According to ML-DFT-r2SCAN, In2O (Cccm) has a bulk modulus B of 39.2 GPa.
At the ML-r2SCAN+rVV10 level, a rhombohedral boron(10-11)/FeB-type zirconium monogermanide (001) junction, lattice match 2 (remark: this method failed a lab check) shows a work of separation of 2.97 J/m2.
At the ML-r2SCAN+rVV10 with HSE06 band edges level, tantalum(110) on top of lanthanum aluminate (10−10) (rhombohedral perovskite type) shows a Schottky barrier Φ_n of 1.38 eV.
According to ML-DFT-HSE06, O6RuSr4 (No. 167) has a predicted VBM–CBM gap of 2.02 eV.